Estimates, from a fitted model

# ML-estimated band gap [eV]; ML-estimated thermal conductivity [W/(m K)]; ML-estimated static dielectric constant; ML-estimated Debye temperature θ_D [K]; ML-estimated melting point [kelvins]
Al0.2Si0.8C = 2.85 116 10.3 1037 2647
Bi2Ru1.84Mo0.16O7 = 0.47 2.38 43.1 342 1359
CeS2SbN = 1.41 1.45 28.0 261 1330
Tl2SeCl6 = 2.52 0.56 12.4 147 675
CdFe2Ge2Se4S = 0.96 0.90 21.1 221 1012
Mn0.56Zn0.44SiN2 = 3.73 10.4 10.6 698 1843
Ba2HfTiO6 = 3.34 4.68 60 482 2557
PrMoClO4 = 3.24 2.52 11.4 304 1485
In2Sn9Pt3S27 = 1.67 2.19 14.7 242 1049
NiZn3Te4 = 0.86 2.10 14.4 208 1160
KTl2BiBr6 = 2.41 0.259 19.4 113 678
Al0.77In0.23As0.62Sb0.38 = 1.59 6.2 12.2 305 1303
CsPbBr2.14Cl0.86 = 2.45 0.308 25.3 127 784
BaCeCuSe3 = 1.71 0.98 14.5 214 1517
Ag3YC3O9 = 3.50 1.06 11.2 301 1004
CsMnS4 (Pnma) = 2.00 1.22 7.5 178 895
Ge3Te2Se = 0.63 1.07 90 214 882
Na3In3BeS7 = 3.01 1.17 11.6 259 1107
Ir0.6365Rh0.0335S2 = 1.59 10.4 13.0 387 1443
Li2SeW2O9 = 3.98 1.58 12.5 306 1003
Al0.14Ga0.86As = 1.58 11.7 12.6 342 1411
Ba2V2(SeO5)3 = 2.80 1.68 11.4 303 1059
LiMnHSeO5 = 2.97 1.54 7.9 372 888
KEuZrS3.7Te0.3 (P21) = 1.38 1.19 13.7 224 1370
CaZn2Sb1.7P0.3 = 0.31 2.19 21.1 247 1223
Ge1.29Sn0.71Sb2Te5 (P-3m1) = 0.45 0.53 167 176 778
Rb2BiP2S7 = 2.07 0.66 13.5 190 871
N2Mo(GeO2)6 = 3.49 3.85 9.4 375 1235
TaRbO7Se2 = 4.50 1.53 19.6 264 1145
CaYNbO5 = 4.02 2.10 23.5 495 2083
Cl4InZn = 3.96 0.98 7.5 171 580
Ba0.05Sn0.95Te = 0.28 2.24 176 197 1068